Learned estimates of DFT results (not simulated directly)

Q: What does ML-r²SCAN+rVV10 give for Sr₅Si₂P₆ (#55)?
A: The estimated VBM–CBM gap is 0.35 eV.

Q: What does ML-r²SCAN+D4 give for In₃PTe₃ (#14)?
A: The estimated VBM–CBM gap is 0.59 eV.